Ga4SnSb2Se (I-42m), at 300 K; ML-r2SCAN+rVV10; κL (isotopically pure) 10.4 W m⁻¹ K⁻¹